## amorphous Al42La25As20Sr13 oxide
an ML model of a learned potential results
density: 4.27 g/cc

## amorphous As42Ga22Sb36
an ML model of a learned potential results
density: 5.29 g/cc